| compound | method | remark | work of adhesion (at most twice the metal's surface energy) [J/m²] |
|---|---|---|---|
| film of Sb (0001) on β-YF3-structured YF₃ (010) | ML-r2SCAN+rVV10 | this method failed a lab check | 0.217 |
| film of Pb (111) on paratellurite-structured TeO₂ (101) | ML-r2SCAN+rVV10 | this method failed a lab check | 0.376 |